# Surrogate-model predictions

When an YGe/CdTe (001) stack is calculated with ML-r2SCAN meta-GGA, the interface energy is -0.29 J/m².
We ran ML-r2SCAN meta-GGA on FeB4 on c-BN(001) and found that its interface energy is 4.08 J/m².
We ran ML-r2SCAN meta-GGA on an Y2C/InAlAs2 (001) stack and found that its interface energy is -1.64 J/m².
When a Mo3Ge/AlGaN2 (000-1) stack is calculated with ML-r2SCAN meta-GGA, the interface energy is 1.81 J/m².